Approximate values from a learned model for materials that may not exist (not calculations)

With ML-r²SCAN, we obtain for La dissolved in Ta at 550 K an intergranular segregation free energy of -1.35 eV.
Calculations on H in Cu at 500 K with ML-r²SCAN yield an intergranular segregation free energy of -0.22 eV.
Calculations on Y in Pd at 500 K with ML-r²SCAN yield an intergranular segregation free energy of -0.47 eV.
Calculations on O in Ag at 550 K with ML-r²SCAN yield an intergranular segregation free energy of -0.37 eV.
With ML-r²SCAN, we obtain for boron in hexagonal close-packed cobalt at 650 K an intergranular segregation free energy of -1.30 eV.
With ML-r²SCAN, we obtain for In dissolved in Al at 900 K an intergranular segregation free energy of -0.49 eV.
Calculations on In in Pd at 800 K with ML-r²SCAN yield an intergranular segregation free energy of -0.09 eV.
With ML-r²SCAN, we obtain for Mg dissolved in Cu at 700 K an intergranular segregation free energy of -0.45 eV.
With ML-r²SCAN, we obtain for Ga dissolved in Ag at 900 K an intergranular segregation free energy of -0.20 eV.
Calculations on Cl dissolved in Ti at 850 K with ML-r²SCAN yield an intergranular segregation free energy of -0.36 eV.
Calculations on Si dissolved in Ni at 550 K with ML-r²SCAN yield an intergranular segregation free energy of -0.41 eV.
Calculations on N dissolved in Au at 900 K with ML-r²SCAN yield an intergranular segregation free energy of -0.29 eV.
With ML-r²SCAN, we obtain for Sc dissolved in Au at 550 K an intergranular segregation free energy of -0.16 eV.
With ML-r²SCAN, we obtain for K dissolved in Co at 850 K an intergranular segregation free energy of -1.85 eV.
Calculations on Sr dissolved in Ag at 850 K with ML-r²SCAN yield an intergranular segregation free energy of -0.84 eV.
With ML-r²SCAN, we obtain for Ba dissolved in Mo at 450 K an intergranular segregation free energy of -2.56 eV.
Calculations on manganese in hexagonal close-packed cobalt at 800 K with ML-r²SCAN yield an intergranular segregation free energy of -0.22 eV.
With ML-r²SCAN, we obtain for Hf in Ni at 750 K an intergranular segregation free energy of -0.88 eV.
With ML-r²SCAN, we obtain for Ba dissolved in Ag at 400 K an intergranular segregation free energy of -1.46 eV.
Calculations on Cd dissolved in Pt at 900 K with ML-r²SCAN yield an intergranular segregation free energy of -0.18 eV.
Calculations on N dissolved in W at 850 K with ML-r²SCAN yield an intergranular segregation free energy of -2.77 eV.
With ML-r²SCAN, we obtain for N dissolved in Ni at 500 K an intergranular segregation free energy of -0.89 eV.
With ML-r²SCAN, we obtain for O dissolved in Mo at 700 K an intergranular segregation free energy of -2.66 eV.
Calculations on Sb dissolved in Ir at 650 K with ML-r²SCAN yield an intergranular segregation free energy of -1.04 eV.